Machine-learning estimates, not calculations

## Fm-3m Cu(100) on Fd-3m C(100)
estimated r²SCAN+rVV10 results
remark: this method failed a lab check: work of separation
work of separation: 3.36 J/m²

## P4mm BaTiO3(110) on Pnma LaFeO3(100)
estimated r²SCAN+rVV10 results
work of separation: 3.03 J/m²